CrNbZr [Imma]; ML-r²SCAN; interband ε2 (2 eV) 30.4
GeLa4Zn [Cmmm]; ML-r2SCAN+rVV10; interband ε2 (2 eV) 22.1